At the ML-r²SCAN+U level, SnBi₂Pb₃O₉ [R-3] shows an effective mass of electrons of 1.10 m_0.
At the ML-r²SCAN level, Ca3B2N4 [C2/m] shows an effective mass of electrons of 0.59 m_0.
According to ML-r²SCAN, Ca₅Mo₂N₇ [P-1] has an effective mass of electrons of 1.88 m_0.
At the ML-r²SCAN+rVV10 level, C₆H₁₃Cl₂NO₂PtNi [P-1] shows an effective mass of electrons of 15.1 m_0.
According to ML-r²SCAN, PuNi2S2O9 [P63/mmc] has an effective mass of electrons of 14.6 m_0.
At the ML-r²SCAN+rVV10 level, Sb(TeO3)F [P21/m] shows an effective mass of electrons of 1.14 m_0.
According to ML-r²SCAN, AgZnPO4 [P1] has an effective mass of electrons of 0.48 m_0.
According to ML-r²SCAN, Ba₇GeTa₃₂O₈₈ [P312] has an effective mass of electrons of 3.8 m_0.
At the ML-r²SCAN+rVV10 level, C7H5LaO7S [P-1] shows an effective mass of electrons of 7.1 m_0.
According to ML-r²SCAN+rVV10, Ba2SSe [P4/mmm] has an effective mass of electrons of 0.43 m_0.
At the ML-r²SCAN+rVV10 level, CaAl₄Se₇ [Pmn2₁] shows an effective mass of electrons of 0.48 m_0.
According to ML-r²SCAN+U, Mn2Zn2CoO5 [Cm] has an effective mass of electrons of 0.32 m_0.
At the ML-r²SCAN+U+rVV10 level, NiMoO₄ [P2/m] shows an effective mass of electrons of 3.2 m_0.
At the ML-r²SCAN+U level, Li₂NiMo₂O₈ [P-1] shows an effective mass of electrons of 7.3 m_0.
According to ML-r²SCAN+rVV10, Ba₄AsTe₂Br [Cmmm] has an effective mass of electrons of 0.42 m_0.
At the ML-r²SCAN level, Lu2Cr3O12 [P-421m] shows an effective mass of electrons of 2.47 m_0.
According to ML-r²SCAN, Ti2N2S [Immm] has an effective mass of electrons of 0.53 m_0.
At the ML-r²SCAN, without spin-orbit coupling, over all directions level, BaSO4 [Pnma] shows an effective mass of electrons of 0.51 m_0.
At the ML-r²SCAN+rVV10 level, KHg₂(SO₃)Cl₃ [Cmc2₁] shows an effective mass of electrons of 0.86 m_0.
According to ML-HSE06 with spin-orbit coupling where it matters, over all directions, Lu3B3C2O5 [P-1] has an effective mass of electrons of 0.91 m_0.
According to ML-r²SCAN+rVV10, C₁₀H₇Cl₅O [P-1] has an effective mass of electrons of 5.5 m_0.
At the ML-r²SCAN+U level, LaGa₃O₆ [P1] shows an effective mass of electrons of 0.37 m_0.
At the ML-r²SCAN+rVV10 level, BaMgTe2 [C2/m] shows an effective mass of electrons of 0.47 m_0.
According to ML-r²SCAN+rVV10, ZnGa(CN₂)N [P222₁] has an effective mass of electrons of 0.47 m_0.
At the ML-r²SCAN level, LiCu₂GaF₈ [C2/m] shows an effective mass of electrons of 17.7 m_0.
At the ML-r²SCAN+rVV10 level, POCl2F [P21/c] shows an effective mass of electrons of 0.91 m_0.
At the ML-r²SCAN level, KMn(CN)₃ [P2₁/c] shows an effective mass of electrons of 1.73 m_0.
At the ML-HSE06 with spin-orbit coupling where it matters, over all directions level, Ruddlesden–Popper Ba₃Zr₂O₇ (carriers: electrons) shows an effective mass of electrons of 0.60 m_0.
According to ML-r²SCAN+rVV10, Si₃Ge₆Bi₂S₂₁ [P6₃mc] has an effective mass of electrons of 0.85 m_0.
At the ML-r²SCAN level, La₆Al₁₀Co₂Ge₃S₃₂ [P-1] shows an effective mass of electrons of 18.0 m_0.
At the ML-r²SCAN+rVV10 level, Ca2SbH [P4/nmm] shows an effective mass of electrons of 0.46 m_0.
According to ML-r²SCAN+rVV10, TlYTeS [R3m] has an effective mass of electrons of 0.86 m_0.